Machine-learning estimates, not calculations

hexagonal La2O3, silver substituting for lanthanum next to substitutional tellurium on the oxygen sublattice / surrogate HSE06 / defect-pair binding energy for Ag_La(0) + Te_O(+4) → Ag_La–Te_O(+4): 3.35 eV
CuAu-I ordered InGaAs2 (P-4m2), nearest-neighbor pair of a Zn_Ga substitution and Si on the In site, an ordered alloy / estimated HSE06 / binding energy (positive if they attract) (between neutral defects): 0.94 eV
cubic InP (F-43m), first-neighbour pair formed by one P atom in an interstitial position and a single Ti atom replacing In / estimated HSE06 / binding energy (positive if they attract) (between neutral defects): 1.2 eV
α-quartz SiO2, one As atom in place of a host Si atom and substitutional Sr on the Si site side by side / ML-predicted HSE06 / binding energy (positive if they attract) (Fermi level at the conduction band's bottom): -1.02 eV
monoclinic HfO2 (P21/c), Ba on Hf's site next to interstitial Be / ML-HSE06 / stabilization energy of the pair in Ba_Hf(-2) + Be_i(+2) → Ba_Hf–Be_i(0): 1.41 eV
β-Ga2O3, In on Ga's site next to Mo on Ga's site / surrogate HSE06 / binding energy (attraction positive) for In_Ga(0) + Mo_Ga(0) → In_Ga–Mo_Ga(0): 0 eV
wurtzite GaN, complex of S on the N site and interstitial O / ML-estimated HSE06 / charge-neutral pair binding energy: 0.73 eV
sinoite (Si2N2O), Sc_Si-Zr_Si complex / estimated HSE06 / binding energy with the Fermi level at the conduction band's bottom: -0.83 eV
θ-Al2O3, La on Al's site next to interstitial Co / estimated HSE06 / energy lowering upon pairing, La_Al(0) + Co_i(+2) → La_Al–Co_i(+2): 0.22 eV
tetragonal GeO2, nearest-neighbor pair of a H_i interstitial and strontium substituting for germanium / surrogate HSE06 / reaction energy gain for Sr_Ge(+1) + H_i(+1) → Sr_Ge–H_i(+2): 0.42 eV
crystalline InGaZnO4, with Ga and Zn ordered in rows, complex of Al occupying one In site and P occupying one O site at nearest-neighbour separation / ML-predicted HSE06 / binding energy for Al_In(0) + P_O(+5) → Al_In–P_O(+5): 0.96 eV
hexagonal BN, copper interstitial paired with a hydrogen atom at an interstitial site / ML-HSE06 / binding energy (positive if they attract) (Fermi level at the valence band's top): -1.53 eV
diamond cubic Si (Fd-3m), Te_Si substitutional defect immediately neighbouring substitutional Ag on the Si site / ML-HSE06 / binding energy associated with Ag_Si(-1) + Te_Si(0) → Ag_Si–Te_Si(-1): 2.16 eV
w-AlN, gallium on the aluminum site next to molybdenum at an aluminum site / surrogate HSE06 / binding energy of the neutral pair: -0.02 eV
β-Si3N4, nearest-neighbour pair of an empty Si lattice site and S at a site normally held by N / ML-predicted HSE06 / binding energy for S_N(+1) + v_Si(-3) → S_N–v_Si(-2): 4.42 eV
rhombohedral LaAlO3 (R-3c), complex of Ti at a site normally held by La and the Mg_Al substitutional defect at nearest-neighbour separation / estimated HSE06 / binding energy associated with Mg_Al(-1) + Ti_La(-1) → Mg_Al–Ti_La(-2): 0.06 eV
rutile TiO2 (P42/mnm), nearest-neighbor pair of the oxygen vacancy and substitutional carbon on the oxygen sublattice / surrogate HSE06 / pair binding energy (C_O(0) + v_O(+2) → C_O–v_O(+2)): 0.58 eV
zinc-blende GaAs, Ge atom occupying a Ga site next to a H interstitial / ML-predicted HSE06 / binding energy (positive if they attract) (between neutral defects): 1.63 eV
4H-SiC, Sc_Si-H_i pair / estimated HSE06 / binding energy for all-neutral constituents: 3.55 eV
diamond-cubic Ge, nearest-neighbour pair of the Fe interstitial and Bi occupying one Ge site / estimated HSE06 / energy released by the reaction Bi_Ge(+1) + Fe_i(0) → Bi_Ge–Fe_i(+1): 0.05 eV
bixbyite Sc2O3, Sb at a site normally held by Sc as a nearest neighbour of one As atom in place of a host Sc atom / surrogate HSE06 / fixed-charge binding energy for As_Sc(0) + Sb_Sc(0) → As_Sc–Sb_Sc(0): 0.61 eV
wurtzite ZnO, C_Zn-Hf_Zn pair / surrogate HSE06 / fixed-charge binding energy for C_Zn(+2) + Hf_Zn(+2) → C_Zn–Hf_Zn(+4): -1.1 eV
zircon (ZrSiO4), nearest-neighbour configuration of the Ga-on-Si substitution and substitutional Sc on the Zr site / ML-HSE06 / charge-conserving binding energy for Ga_Si(0) + Sc_Zr(0) → Ga_Si–Sc_Zr(0): 0.47 eV
zinc-blende AlAs (F-43m), Zr on Al's site next to interstitial Cu / ML-predicted HSE06 / binding energy for E_F pinned at the valence band's top: -0.1 eV